Estimates for ideal, clean interfaces

tetragonal CdZnTe2(001) [zincblende (100)] covered by rhombohedral Cs2O(10-14)
functional: ML-r²SCAN+rVV10
W_sep: 0.39 J/m²

P63/mmc V2GaC(0001) on P63/mcm Hf5Si3(0001)
functional: ML-r²SCAN+rVV10
W_sep: 4.58 J/m²

cubic Al(110) covered by hexagonal CrSb(10-10)
functional: ML-r²SCAN+rVV10
W_sep: 1.68 J/m²

tetragonal BiOCl(001) covered by cubic ZnAl2O4(100)
functional: ML-r²SCAN+rVV10
W_sep: 0.81 J/m²